A fitted model's guesses for known or invented materials (not first-principles results).

With ML-r²SCAN, we obtain for amorphous La42Hf30Al16Y12 oxide (remark: a learned potential made the glass) a static dielectric constant of 20.3.
Calculations on amorphous Al47As42Sn11 oxide with ML-r²SCAN (remark: a learned potential made the glass) yield a static dielectric constant of 8.8.
Calculations on amorphous Ge12As7Te48Se33 (at.%) with ML-r²SCAN (remark: a learned potential made the glass) yield a static dielectric constant of 18.8.
Calculations on amorphous Zn59Si23W12Sn6 oxide with ML-r²SCAN (remark: a learned potential made the glass) yield a static dielectric constant of 10.6.
Calculations on amorphous Hf56Ge29B15 oxide with ML-r²SCAN (remark: a learned potential made the glass) yield a static dielectric constant of 12.7.
With ML-r²SCAN, we obtain for amorphous Y34Si29O10H27 (at.%, ρ = 2.064 g/cm³) (remark: a learned potential made the glass) a static dielectric constant of 15.9.
With ML-r²SCAN, we obtain for amorphous SrO–Al2O3–CaO (70.9 mol% SrO, 16.3 mol% Al2O3, 12.8 mol% CaO) (remark: a learned potential made the glass) a static dielectric constant of 12.4.
Calculations on amorphous Ag6Si30Se64 (at.%) with ML-r²SCAN (remark: a learned potential made the glass) yield a static dielectric constant of 7.6.
With ML-r²SCAN, we obtain for amorphous As11Sb5Se64S20 (at.%) (remark: a learned potential made the glass) a static dielectric constant of 9.3.
Calculations on amorphous PbO–Bi2O3–WO3 (67.4 mol% PbO, 12.4 mol% Bi2O3, 20.2 mol% WO3) with ML-r²SCAN (remark: a learned potential made the glass) yield a static dielectric constant of 21.0.
Calculations on amorphous Ga8Te92 (at.%) with ML-r²SCAN (remark: a learned potential made the glass) yield a static dielectric constant of 35.7.
With ML-r²SCAN, we obtain for amorphous SiO2–ZrO2–Ga2O3 (72.3 mol% SiO2, 23 mol% ZrO2, 4.7 mol% Ga2O3) (remark: a learned potential made the glass) a static dielectric constant of 6.31.